Predictions of a model fitted to DFT for real and hypothetical materials:

When Cs2Hf2O5 (space group C2/m) is calculated with ML-DFT-HSE06, the predicted VBM–CBM gap is 5.39 eV.

When a Cs2SrMgI6(100) slab (space group P21/c) is calculated with ML-DFT-r2SCAN, the specific surface energy is 0.16 J/m2.